Machine-learning estimates, not calculations

Formula & Space group & System & Method & Remark & Result \\
\hline
polar orthorhombic HfO2 & - & complex of substitutional Si on the Hf sublattice and W replacing a Hf atom & surrogate HSE06 & - & pair binding energy at total charge -4 -0.07 eV \\
beta-Si3N4 & P63/m & substitutional tellurium on the nitrogen sublattice beside cadmium in place of one silicon atom & estimated HSE06 & - & complex binding energy for total charge +1 2.63 eV \\
α-GaN & - & phosphorus atom occupying a gallium site next to a vacancy on the nitrogen site & estimated HSE06 & - & binding energy (positive if they attract) (between neutral defects) 1.98 eV \\
alpha-Al2O3 & - & Fe occupying one Al site immediately neighbouring substitutional C on the Al site & ML-predicted HSE06 & - & energy gain upon C_Al(0) + Fe_Al(-1) → C_Al–Fe_Al(-1) 1.09 eV \\
4H-SiC & - & +1 state of interstitial P & ML-predicted HSE06 & - & migration enthalpy 1.61 eV \\
rutile SnO2 & - & Cd atom occupying a Sn site paired with Ti replacing a Sn atom & ML-HSE06 & - & equilibrium binding energy at the conduction band's bottom 0.33 eV \\
germanium & - & V_Ge-Cr_i complex & ML-HSE06 & - & neutral binding energy 2.91 eV \\
cubic Sc2O3 & Ia-3 & Ca occupying one Sc site paired with interstitial H at nearest-neighbour distance & ML-estimated HSE06 & - & binding energy (positive if they attract) (Fermi level at mid-gap) 0.44 eV \\
monoclinic ZrO2 & - & I substituting for O with a single Ti atom replacing Zr as its nearest neighbour & surrogate HSE06 & shallow levels aren't counted & energy of the +3/+1 transition below the conduction band bottom 4.4 eV \\
silicon & - & nearest-neighbour configuration of S occupying one Si site and an extra Mn atom between lattice sites & ML-HSE06 & shallow levels aren't counted & location of ε(+2/+1) above the valence band edge 0.12 eV \\
zinc-blende InP & - & +1 state of W in interstitial configuration & ML-predicted r2SCAN & - & long-range migration barrier 1.03 eV \\
C & Fd-3m & Ni interstitial beside a Cu interstitial & ML-estimated HSE06 & - & complex binding energy, Cu_i(0) + Ni_i(0) → Cu_i–Ni_i(0) 1.57 eV \\
ZnTe & F-43m & migration of interstitial He, zinc-blende, charge +2 & ML-estimated r2SCAN & - & energy barrier for diffusion (excluding formation) 0.73 eV \\
zinc-blende ZnS & F-43m & As_S substitutional defect and one Li atom in an interstitial position side by side & ML-predicted HSE06 & shallow levels aren't counted & thermodynamic charge transition level (+2/+1) from the valence band 0.05 eV \\
cubic BN & - & Be on B's site next to Sn on B's site & estimated HSE06 & - & binding energy for E_F pinned at the conduction band's bottom -0.18 eV \\
zinc-blende GaAs & - & Si substituting for As paired with Ca substituting for Ga at nearest-neighbour distance & surrogate HSE06 & - & E_B (neutral) 0.14 eV \\
HfSiO4 & I41/amd & nearest-neighbour pair of the Be_Si substitutional defect and Te occupying one O site & ML-predicted HSE06 & shallow levels aren't counted & transition level above valence band (0/-1) 3.24 eV \\
hexagonal La2O3 & - & +1 state of the As_O–V_O complex & ML-r2SCAN & - & kinetic barrier to long-range diffusion 1.91 eV \\
CoSi2 & - & Au_Si–V_Si pair, fluorite-type & ML-r2SCAN & - & hopping barrier for long-range diffusion 1.8 eV \\
α-quartz SiO2 & - & Al at a site normally held by Si paired with a single Si vacancy at nearest-neighbour distance & ML-estimated HSE06 & shallow levels aren't counted & depth of the 0/-1 level below the CBM 5.62 eV \\
bixbyite In2O3 & - & Ga atom at an interstitial site carrying total charge +1 & ML-predicted r2SCAN & - & migration barrier 1.14 eV \\
bulk 2H-WSe2 & - & Be atom at an interstitial site paired with a F_i interstitial & estimated HSE06 & - & binding energy, neutral complex from neutral partners 1.82 eV \\
cubic Y2O3 & - & Ga at a site normally held by Y and Zn occupying one Y site side by side & ML-estimated HSE06 & shallow levels aren't counted & location of ε(+1/0) above the valence band edge 1.05 eV \\
2H-AlN & - & complex of a Mo atom occupying an Al site and a vacant Al site & ML-HSE06 & shallow levels aren't counted & distance of the +3/+2 level below the conduction band 5.56 eV \\